Estimated by a model fitted to DFT

P6/mmm NbAu2(10-11) on Fm-3m CaO(100) by estimated r2SCAN+rVV10 (remark: this method failed a lab check: work of separation) → work of separation W_sep 1.15 J m-2
InGaAs₂(001) (P4̄m2) [zincblende (100)] covered by PdCoO₂(0001) (R3̄m) by estimated r2SCAN+rVV10 (remark: this method failed a lab check: work of separation) → work of separation W_sep 2.98 J m-2
Rh₂S₃(010) (Pbcn) covered by GeTe(110) (Fm3̄m) by estimated r2SCAN+rVV10 → work of separation W_sep 1.05 J m-2
Fm-3m Rh(100) on Pm-3n Nb3Pt(111) by estimated r2SCAN+rVV10 → work of separation W_sep 5.43 J m-2
SrAgP(101̄0) (P6₃/mmc) covered by LuMg(111) (Pm3̄m) by estimated r2SCAN+rVV10 (remark: this method failed a lab check: work of separation) → work of separation W_sep 1.87 J m-2
PtSn₂(110) (Fm3̄m) covered by TmIn₃(110) (Pm3̄m) by estimated r2SCAN+rVV10 → work of separation W_sep 1.87 J m-2
GeSe(001) (Pnma) covered by Cs₂S₃(010) (Cmc2₁) by estimated r2SCAN+rVV10 → work of separation W_sep 0.33 J m-2
HgF₂(111) (Fm3̄m) covered by BaMoO₃(100) (Pm3̄m) by estimated r2SCAN+rVV10 (remark: this method failed a lab check: work of separation) → work of separation W_sep 2.78 J m-2